Task: estimate the ML-hybrid DFT (HSE06) result for the (0001) surface of Ba3MgNb2O9 in P-3m1 (from the bulk band edges).
Answer: ionization potential (IP) 4.70 eV

Q: What does ML-DFT (r2SCAN) give for the (001) surface of NaCu2AsSe4 in I-42m (from the bulk band edges)?
A: The ionization potential (IP) is 4.94 eV.